According to ML-DFT-r2SCAN, glassy CaYZrOx (Ca:Y:Zr = 66:18:16) (remark: a learned potential made the glass) has a static dielectric constant ε0 of 16.1.
According to ML-DFT-r2SCAN, glassy zirconium hafnium tin oxide (Hf/(Zr+Hf+Sn) = 0.33, Sn/(Zr+Hf+Sn) = 0.3) (remark: a learned potential made the glass) has a static dielectric constant ε0 of 18.7.